A fitted model's guesses (not simulated directly):

Calculations on AcYSb2Te2 (P4mm, No. 99) with ML-r2SCAN+rVV10 yield an imaginary part of the dielectric function at 633 nm of 4.7.

Calculations on Ir4InTe8 (F-43m, No. 216) with ML-r2SCAN+rVV10 yield a root-mean-square Fermi velocity of 1.89 ×10⁵ m/s.

With ML-DFT-r2SCAN, we obtain for Pt4NbHf4 (I4/m, No. 87) a stiffness matrix element C13 of 139 GPa.

Calculations on Mg2Ga2O5 (R32, No. 155) with ML-DFT-r2SCAN yield a cohesive energy per atom of 5.00 eV/atom.

With ML-DFT-HSE06, we obtain for CsLiSi2O5 (P21) an estimated band gap with SOC of 6.59 eV.

With ML-r2SCAN+rVV10, we obtain for Cs2HfSe2Te (C2/m) a net spin moment of 0.000 μB per atom.

Calculations on SnV3Mn2PO12 (P1, No. 1) with ML-r2SCAN+U yield a phonon free energy at 1000 K of -191 meV/atom.

With ML-r2SCAN+U, we obtain for V2Te2P3O17 (P-1) an estimated smallest direct band-gap energy Eg,dir of 1.10 eV.

Calculations on La4F5Al (P4/mmm) with ML-DFT-r2SCAN yield a total DOS at the Fermi energy calculated with SOC of 0.393 per eV per atom.

Calculations on Ba2SrBi2 (Cmc21) with ML-r2SCAN+rVV10 shifted to the HSE06 gap yield a long-wavelength birefringence of 0.045.

Calculations on La3B4Pd2Pt3 (P-6c2) with ML-DFT-r2SCAN yield a density of states at the Fermi level of 0.415 per eV per atom.

Calculations on GaThLa (P21/m, No. 11) with ML-DFT-r2SCAN yield an Im ε_inter at ħω = 2 eV of 27.4.